Estimated by a model fitted to DFT

[surrogate r2SCAN] Y3Al5O12 in Ia-3d, interstitial chromium diffusion, garnet, charge +3: migration barrier = 1.17 eV
[ML-HSE06] HfSiO4 in I41/amd, tellurium replacing an oxygen atom paired with zirconium on the hafnium site (remark: shallow levels aren't counted): ε(+1/0) − E_V = 1.9 eV
[ML-HSE06] monoclinic HfO2 in P21/c, one Ba atom in place of a host Hf atom as a nearest neighbour of the Re-on-Hf substitution: energy lowering upon pairing, Ba_Hf(-2) + Re_Hf(+3) → Ba_Hf–Re_Hf(+1) = 1.8 eV
[ML-estimated r2SCAN] ZrO2 in P42/nmc, Si_O bound to a nearest-neighbour O vacancy carrying total charge 0, tetragonal: migration barrier = 2.43 eV
[surrogate HSE06] hexagonal BN, F atom occupying a N site next to a Mg atom occupying a B site: binding energy (positive if they attract) (F_N(+1) + Mg_B(-1) → F_N–Mg_B(0)) = 3.75 eV
[ML-estimated HSE06] β-Ga2O3, +2 state of Te_O bound to a nearest-neighbour O vacancy: diffusion barrier = 2.8 eV
[ML-HSE06] Si2N2O in Cmc21, single Na atom replacing Si and F occupying one O site side by side: complex binding energy for total charge -1 = 3.43 eV
[ML-estimated HSE06] alpha-GaN, Be in place of one Ga atom paired with interstitial Mn: energy lowering upon pairing, Be_Ga(-1) + Mn_i(+2) → Be_Ga–Mn_i(+1) = 2.06 eV
[ML-HSE06] Hf0.5Zr0.5O2 in hafnia's polar orthorhombic form, with Hf and Zr in alternate (001) planes, 1NN complex of one Fe atom in an interstitial position with Sr substituting for Zr (remark: shallow levels aren't counted): 0/-1 level, VBM-referenced = 2.92 eV
[ML-HSE06] wurtzite AlN in P63mc, As_N-Ge_Al pair: binding energy for E_F pinned at the valence band's top = -1.22 eV
[estimated HSE06] 4H-SiC, C_i defect paired with one Na atom in an interstitial position at nearest-neighbour distance: binding energy when E_F lies at mid-gap = 0.61 eV
[estimated HSE06] c-In2O3, Mo on In's site next to interstitial Co (remark: shallow levels aren't counted): thermodynamic charge transition level (+5/+4) from the valence band = 0.88 eV
[ML-HSE06] InGaAs2 in P-4m2, Li in interstitial configuration with charge +1, ordered zinc-blende: migration enthalpy = 0.44 eV
[surrogate HSE06] diamond (C), 1NN complex of an extra C atom between lattice sites with Sc at a site normally held by C: binding energy when E_F lies at the valence band's top = 5.35 eV
[ML-HSE06] α-quartz SiO2 in #154, vanadium in an interstitial position adjacent to a Si-site vacancy: E_b for (V_Si-vanadium_i)′′ formed from V_Si′′′ + vanadium_i• (positive = bound) = 6.54 eV
[estimated HSE06] θ-Al2O3, Sn on the Al sublattice adjacent to substitutional Zr on the Al site (remark: shallow levels aren't counted): charge transition level (-1/-2) below the conduction band minimum = 0.42 eV
[ML-estimated HSE06] wurtzite BeO, Fe interstitial immediately neighbouring Hf substituting for Be (remark: shallow levels aren't counted): charge transition level (+2/+1) below the conduction band minimum = 3.44 eV
[ML-predicted HSE06] cubic Sc2O3 in Ia-3, complex of C substituting for O and Ag substituting for Sc at nearest-neighbour separation: neutral binding energy = 5.12 eV
[ML-predicted HSE06] rutile GeO2 in P42/mnm, substitutional Sn on the Ge site and a single N interstitial side by side: binding energy for all-neutral constituents = -0.06 eV
[estimated HSE06] WSe2, interstitially diffusing Ni with charge +2, bulk 2H: migration energy = 1.1 eV
[surrogate HSE06] rhombohedral LaAlO3, Cu_La-N_O pair: charge-conserving binding energy for Cu_La(+1) + N_O(+4) → Cu_La–N_O(+5) = 1.81 eV
[estimated r2SCAN] Co, vacancy-mediated Cd_Co (V_Co partner), hcp: diffusion barrier = 0.9 eV
[ML-predicted HSE06] silicon, beryllium replacing a silicon atom paired with an indium atom occupying a silicon site: binding energy (Fermi level at the valence band's top) = 1.01 eV
[surrogate HSE06] crystalline InGaZnO4, with Ga and Zn ordered in rows, extra Fe atom between lattice sites immediately neighbouring Lu at a site normally held by Ga: binding energy for all-neutral constituents = 0.2 eV